# Machine-learning estimates

ML-r2SCAN+U run on rhombohedral La3SbO (No. 160) (remark: without LO-TO splitting) finished: highest-frequency Γ mode without LO–TO splitting = 281 cm-1
ML-DFT (r2SCAN) run on Sr3ErFe2O9 (P63/mmc) (remark: without LO-TO splitting) finished: highest-frequency Γ mode without LO–TO splitting = 767 cm-1
ML-r2SCANh run on RaIn4Mo3Se10S3 (P21/m) (remark: without LO-TO splitting) finished: highest-frequency Γ mode without LO–TO splitting = 403 cm-1
ML-r2SCAN0 run on orthorhombic V7Ga8Ge7BiO38 (No. 62) (remark: without LO-TO splitting) finished: highest-frequency Γ mode without LO–TO splitting = 938 cm-1
ML-DFT (r2SCAN) run on orthorhombic potassium lithium iron fluoride KLiFeF5 (No. 19) (remark: without LO-TO splitting) finished: highest-frequency Γ mode without LO–TO splitting = 612 cm-1
ML-PBEsol+U run on trigonal Ba8GeB2Rh3O6 (No. 164) (remark: without LO-TO splitting) finished: highest-frequency Γ mode without LO–TO splitting = 1022 cm-1
ML-r2SCAN+rVV10 run on orthorhombic potassium erbium copper oxide KEr2CuO4 (No. 63) (remark: without LO-TO splitting) finished: highest-frequency Γ mode without LO–TO splitting = 679 cm-1
ML-HSEsol run on CuPtO3 (P-1) (remark: without LO-TO splitting) finished: highest-frequency Γ mode without LO–TO splitting = 688 cm-1
ML-DFT (r2SCAN) run on monoclinic sodium vanadium oxide NaVO3 (No. 9) (remark: without LO-TO splitting) finished: highest-frequency Γ mode without LO–TO splitting = 980 cm-1
ML-DFT (r2SCAN) run on orthorhombic strontium calcium sulfide SrCa3S4 (No. 65) (remark: without LO-TO splitting) finished: highest-frequency Γ mode without LO–TO splitting = 287 cm-1
ML-DFT (r2SCAN) run on orthorhombic copper platinum bismuth oxide CuPt2BiO6 (No. 65) (remark: without LO-TO splitting) finished: highest-frequency Γ mode without LO–TO splitting = 677 cm-1
ML-DFT (r2SCAN) run on CuAl2(V2O7)2 (P-1) (remark: without LO-TO splitting) finished: highest-frequency Γ mode without LO–TO splitting = 1018 cm-1
ML-r2SCAN+U run on triclinic gold zirconium titanium oxide Au2ZrTiO5 (No. 1) (remark: without LO-TO splitting) finished: highest-frequency Γ mode without LO–TO splitting = 753 cm-1
ML-r2SCAN+rVV10 run on trigonal magnesium copper mercury sulfide MgCu10Hg4S13 (No. 143) (remark: without LO-TO splitting) finished: highest-frequency Γ mode without LO–TO splitting = 375 cm-1
ML-DFT (r2SCAN) run on tetragonal titanium technetium oxide Ti7Tc3O20 (No. 109) (remark: without LO-TO splitting) finished: highest-frequency Γ mode without LO–TO splitting = 817 cm-1
ML-r2SCAN+rVV10 run on monoclinic lutetium fluoride LuF3 (No. 12) (remark: without LO-TO splitting) finished: highest-frequency Γ mode without LO–TO splitting = 503 cm-1
ML-DFT (r2SCAN) run on SbGa2Te4 (P4/nnc) (remark: without LO-TO splitting) finished: highest-frequency Γ mode without LO–TO splitting = 240 cm-1
ML-DFT (r2SCAN) run on hexagonal Ir-V compound IrV3 (No. 194) (remark: without LO-TO splitting) finished: highest-frequency Γ mode without LO–TO splitting = 337 cm-1
ML-DFT (r2SCAN) run on hexagonal AlAsO4 (No. 180) (remark: without LO-TO splitting) finished: highest-frequency Γ mode without LO–TO splitting = 1063 cm-1
ML-DFT (r2SCAN) run on monoclinic Hf10Zr2Sc2PaC12 (No. 8) (remark: without LO-TO splitting) finished: highest-frequency Γ mode without LO–TO splitting = 650 cm-1
ML-r2SCAN+U run on tetragonal Mn2V7Si14GeO48 (No. 129) (remark: without LO-TO splitting) finished: highest-frequency Γ mode without LO–TO splitting = 1226 cm-1
ML-DFT (r2SCAN) run on hexagonal barium chromium molybdenum sulfide Ba3CrMo2S9 (No. 194) (remark: without LO-TO splitting) finished: highest-frequency Γ mode without LO–TO splitting = 430 cm-1
ML-DFT (r2SCAN) run on orthorhombic C4H4BaO6 (No. 19) (remark: without LO-TO splitting) finished: highest-frequency Γ mode without LO–TO splitting = 3236 cm-1
ML-r2SCANh run on monoclinic Na2S2O7 (No. 15) (remark: without LO-TO splitting) finished: highest-frequency Γ mode without LO–TO splitting = 1327 cm-1